# A fitted model's guesses for materials that may not exist (not simulated directly)

## orthorhombic CoGe in Pnma, orthorhombic, (011) slab
an ML model of the study of adsorption in HSE06+D4 (starting from r2SCAN's structures) results
adsorption energy ΔE_O calculated with HSE06+D4: 0.47 eV

## tetragonal Sn2Rh2Pd in P4/mbm, tetragonal
ML-DFT (r2SCAN) results
predicted energy band gap: 0.00 eV

## Y3Fe4Bi2Cl3O12 in C2/c, (10-2) surface
ML-DFT (r2SCAN) results
ionisation energy: 5.62 eV

## Al(111)/SrF2(111) (fluorite structure) stack
ML-r2SCAN+rVV10 results
remark: this method failed a lab check
work of separation: 0.40 J/m2

## Y4Ir4Ga in C2/m, (20-1) surface
an ML model of the study of adsorption in HSE06+D4 (starting from r2SCAN's structures) results
energy of adsorption of CH3 from the D4-corrected HSE06 hybrid functional: 0.01 eV

## tetragonal Te2CaGe2 in I4/mmm, tetragonal, (001) slab
ML-RPBE results
energy of nitrogen adsorption with the revised Perdew–Burke–Ernzerhof (RPBE) functional: 1.21 eV

## InSb/Al0.1875In0.8125Sb heterojunction on a (001) In0.8125Al0.1875Sb substrate
ML-HSE06+SOC results
remark: this method failed a lab check
band offset VBM(InSb) − VBM(In0.8125Al0.1875Sb): 0.11 eV

## trigonal Ni3Ti6Ca6Sb8As6 in P-3m1, trigonal
ML-r2SCAN+rVV10 results
enthalpy of formation: -0.94 eV/atom

## monoclinic GaIn2BiS6 in P21/m, monoclinic, oxygen-on-bismuth substitution
ML-r2SCAN+rVV10 with HSE06 band edges results
remark: further charges may be stable
transition level ε(0/-1) measured from the VBM: 1.04 eV

## hexagonal Rh7Sc4Ge6 in P-6, hexagonal, Ge_Rh + Rh_Ge antisite pair, charge: 0
ML-DFT (r2SCAN) results
ΔE for site exchange of a nearby atom pair: 1.80 eV

## Cs2HgO2(101)/InP(110)
ML-r2SCAN+rVV10 with HSE06 band edges results
band offset VBM(Cs2HgO2) − VBM(InP): 0.06 eV

## hexagonal Ir3Ce5 in P6122, hexagonal, (10-11) slab
ML-DFT (r2SCAN) results
specific surface energy: 1.04 J/m2

## bilayer Ta2CTe2
ML-r2SCAN+rVV10 results
remark: this method failed a lab check
work of separation: 0.379 J/m2

## Ag(111)/Ca-terminated CaZrO3(010) (orthorhombic perovskite structure) stack
ML-r2SCAN+rVV10 with HSE06 band edges results
Schottky barrier Φn: 2.54 eV

## tetragonal Cr5Ge3 in I4/mcm, tetragonal
ML-DFT (r2SCAN) results
remark: without LO-TO splitting
highest phonon wavenumber at q = 0 (without LO–TO splitting): 301 1/cm

## hexagonal Ag12Cu4Sc4LaBa3 in P6/mmm, hexagonal
ML-DFT-PBEsol results
incompressibility: 64 GPa

## In in Al at 800 K
ML-DFT (r2SCAN) results
GB segregation free energy: -0.50 eV

## CoAl(110)/AlN(11−20) (wurtzite structure) stack
ML-r2SCAN+rVV10 results
remark: this method failed a lab check
work of separation: 2.12 J/m2

## triclinic Ga2MgCa2Ge3O12 in P1, triclinic
ML-DFT (r2SCAN) results
predicted energy band gap: 3.77 eV

## WAl4 in Cm, (51-2) surface
ML-DFT (r2SCAN) results
work function Φ: 4.29 eV

## monoclinic NiZnSc2Mg2Hf6 in Cm, monoclinic
ML-DFT (r2SCAN) results
predicted energy band gap: 0.00 eV

## amorphous InAsPSe (atomic ratio In:As:P:Se = 7:10:23:60)
ML-r2SCAN+rVV10 results
remark: a learned potential made the glass
Young's modulus (Y): 18.0 GPa

## rhombohedral Hg2Ti5C3 in R-3m, rhombohedral
ML-DFT (r2SCAN) results
enthalpy of formation: -0.76 eV/atom

## monoclinic Bi5Ag2YLa in P2, monoclinic
ML-DFT (r2SCAN) results
unscreened plasma frequency: 3.88 eV